Machine-learning estimates, not calculations

{"formula": "3C-SiC", "case": "B on Si's site next to Se on Si's site", "xc": "ML-HSE06", "binding energy (positive if they attract) (Fermi level at the conduction band's bottom) [eV]": 0.66}
{"formula": "diamond", "case": "mobile interstitial S, q = +2", "xc": "surrogate r2SCAN", "diffusion barrier [eV]": 2.27}
{"formula": "polar orthorhombic HfO2", "case": "In on Hf's site next to Re on Hf's site", "xc": "ML-predicted HSE06", "fixed-charge binding energy (q = 0) [eV]": 0.23}
{"formula": "monoclinic ZrO2", "case": "nearest-neighbor pair of a nitrogen atom at an interstitial site and boron on the zirconium site", "xc": "ML-HSE06", "remark": "shallow levels aren't counted", "transition level below conduction band (+4/+3) [eV]": 4.5}
{"formula": "wurtzite GaN", "sg": "P63mc", "case": "interstitial Fe paired with an extra, interstitial Mn atom", "xc": "estimated HSE06", "remark": "shallow levels aren't counted", "ε(+1/0) above the valence band maximum [eV]": 2.76}
{"formula": "diamond cubic Si", "case": "silicon atom at an interstitial site beside a chromium atom occupying a silicon site", "xc": "estimated HSE06", "binding energy (positive if they attract) (Fermi level at mid-gap) [eV]": 1.63}
{"formula": "bixbyite In2O3", "case": "As_O-Mg_In pair", "xc": "estimated HSE06", "remark": "shallow levels aren't counted", "transition level above valence band (0/-1) [eV]": 2.57}
{"formula": "α-Ge", "case": "sulfur substituting for germanium beside an Au_Ge substitution", "xc": "estimated HSE06", "remark": "shallow levels aren't counted", "transition level above valence band (+1/0) [eV]": 0.19}
{"formula": "rutile SnO2", "sg": "P42/mnm", "case": "Ca_Sn-S_O complex", "xc": "estimated HSE06", "binding energy for E_F pinned at the valence band's top [eV]": 3.6}
{"formula": "β-Si3N4", "sg": "P63/m", "case": "Hf_Si-C_i complex", "xc": "ML-predicted HSE06", "binding energy (Fermi level at the conduction band's bottom) [eV]": -0.32}
{"formula": "BN", "sg": "F-43m", "case": "Sc occupying one B site with the Hf-on-B substitution as its nearest neighbour", "xc": "estimated HSE06", "binding energy (positive if they attract) (Hf_B(-1) + Sc_B(0) → Hf_B–Sc_B(-1)) [eV]": 0.92}
{"formula": "wurtzite AlN", "case": "Ag in interstitial configuration in charge state +2", "xc": "surrogate r2SCAN", "hopping barrier for long-range diffusion [eV]": 1.11}
{"formula": "α-quartz SiO2", "case": "H_i interstitial beside substitutional Be on the Si sublattice", "xc": "ML-predicted HSE06", "remark": "shallow levels aren't counted", "ε(0/-1) referenced to the valence band edge [eV]": 1.57}
{"formula": "Hf0.5Zr0.5O2 in hafnia's polar orthorhombic form, with Hf and Zr in alternate (001) planes", "case": "P_Zr-Ti_Hf complex", "xc": "ML-predicted HSE06", "binding energy (positive if they attract) (Fermi level at mid-gap) [eV]": 0.41}
{"formula": "Y2O3", "case": "O-site P with an adjacent O vacancy carrying total charge +1, bixbyite", "xc": "ML-estimated HSE06", "diffusion barrier [eV]": 2.16}
{"formula": "zircon, ZrSiO4", "case": "nitrogen replacing an oxygen atom next to an extra, interstitial sodium atom", "xc": "ML-predicted HSE06", "binding energy (positive if they attract) (N_O(+4) + Na_i(+1) → N_O–Na_i(+5)) [eV]": -0.97}
{"formula": "zinc-blende AlAs", "case": "Fe on Al's site next to O on As's site", "xc": "estimated HSE06", "binding energy (positive if they attract) (Fe_Al(-1) + O_As(0) → Fe_Al–O_As(-1)) [eV]": 0.73}
{"formula": "zinc-blende GaAs", "sg": "F-43m", "case": "Hf in place of one Ga atom paired with a Li interstitial", "xc": "estimated HSE06", "defect-pair binding energy for Hf_Ga(+1) + Li_i(+1) + 2 e⁻ → Hf_Ga–Li_i(0) [eV]": -0.01}